Compound  Space group  Theory  Bulk modulus B [GPa]
CuBaSi  P4/nmm, tetragonal  ML-r2SCAN meta-GGA  29.5